compound & functional & remark & barrier height ΦBn [eV] \\
\hline
I4/mmm WSi2(110) on Fddd RuGa2(111) & ML-r2SCAN+rVV10 with HSE06 band edges & this method failed a lab check & 0.80 \\